Neural-network predictions for possibly hypothetical materials

GaLaMgTe4 [I222] by ML-r2SCAN + spin-orbit coupling → valence-band spin-splitting strength αv 0.1708 eV Å
Al2CaO6Te [C2/c] by ML-r2SCAN + spin-orbit coupling → valence-band spin-splitting strength αv 0.0000 eV Å
KBaAs3 [Fmmm] by ML-r2SCAN + spin-orbit coupling → valence-band spin-splitting strength αv 0.0000 eV Å
Al2Rb4S5 [P-1] by ML-r2SCAN + spin-orbit coupling → valence-band spin-splitting strength αv 0.0000 eV Å
SiH2At2 [C2/m] by ML-r2SCAN + spin-orbit coupling → valence-band spin-splitting strength αv 0.0000 eV Å
Bi2F12GaRh [R-3] by ML-r2SCAN + spin-orbit coupling → valence-band spin-splitting strength αv 0.0000 eV Å
AgBi6Br2ClLi2Se9 [P-1] by ML-r2SCAN + spin-orbit coupling → valence-band spin-splitting strength αv 0.0000 eV Å
Pd3Rb2S6 [P1] by ML-r2SCAN + spin-orbit coupling → valence-band spin-splitting strength αv 0.0889 eV Å
Cl5H16NbO2Sn8 [P-1] by ML-r2SCAN + spin-orbit coupling → valence-band spin-splitting strength αv 0.0000 eV Å
Cl6PaSr [R-3] by ML-r2SCAN + spin-orbit coupling → valence-band spin-splitting strength αv 0.0000 eV Å
AlLaN2 [P-1] by ML-r2SCAN + spin-orbit coupling → valence-band spin-splitting strength αv 0.0000 eV Å
BiO8RbSe2 [R-3] by ML-r2SCAN + spin-orbit coupling → valence-band spin-splitting strength αv 0.0000 eV Å
Ge13H15InN2 [P-1] by ML-r2SCAN + spin-orbit coupling → valence-band spin-splitting strength αv 0.0000 eV Å
Ag3Ca3IO8 [R-3m] by ML-r2SCAN + spin-orbit coupling → valence-band spin-splitting strength αv 0.0000 eV Å
Mg3O2(SO4) [P21/m] by ML-r2SCAN + spin-orbit coupling → valence-band spin-splitting strength αv 0.0000 eV Å
CoNd2O6Rh [P21/c] by ML-r2SCAN + spin-orbit coupling → valence-band spin-splitting strength αv 0.0000 eV Å
Hg4BiAsI2 [P2/m] by ML-r2SCAN + spin-orbit coupling → valence-band spin-splitting strength αv 0.0000 eV Å
AsF6NS2 [C2/m] by ML-r2SCAN + spin-orbit coupling → valence-band spin-splitting strength αv 0.0000 eV Å
AsGe2Mn3S5Se3 [Pmn21] by ML-r2SCAN + spin-orbit coupling → valence-band spin-splitting strength αv 0.1034 eV Å
BaH3K [Pnma] by ML-r2SCAN + spin-orbit coupling → valence-band spin-splitting strength αv 0.0000 eV Å
Ag2HgSSe3Sn [Cm] by ML-r2SCAN + spin-orbit coupling → valence-band spin-splitting strength αv 0.6391 eV Å
BaSr2Zn6Sb6 [I-43d] by ML-r2SCAN + spin-orbit coupling → valence-band spin-splitting strength αv 0.0911 eV Å
CdHgO7P2 [C2] by ML-r2SCAN + spin-orbit coupling → valence-band spin-splitting strength αv 0.1316 eV Å
CdZnSb2S7 [P21/c] by ML-r2SCAN + spin-orbit coupling → valence-band spin-splitting strength αv 0.0000 eV Å